| Crystal | Space group | Theory | States at the Fermi level [per eV per atom] |
|---|---|---|---|
| La5Sc2 | Ibam | ML-DFT-r2SCAN | 1.24 |
| Ni6PdSb | P4/mmm | ML-DFT-r2SCAN | 1.02 |